Mn3Co (P4/mmm), (111) surface / ML-r²SCAN / work function 4.58 eV
Fe13 Si2 Ti5 (No. 87), (102) surface plane / ML-r²SCAN / work function 4.00 eV
Ga3 Nb1 (No. 166), (11-26) surface plane / ML-r²SCAN / work function 4.32 eV
Os2NbAl (P-3m1), (0001) surface / ML-r²SCAN / work function 4.62 eV
S2 Se3 Y4 (No. 12), (101) surface plane / ML-r²SCAN / work function 3.04 eV
Al9 Gd1 Ni3 (No. 155), (11-23) surface plane / ML-r²SCAN / work function 4.15 eV
Bi7 Ir5 (No. 107), (110) surface plane / ML-r²SCAN / work function 4.09 eV
Sr8La9Al9B6Ir5 (Cmmm), (111) surface / ML-r²SCAN / work function 2.69 eV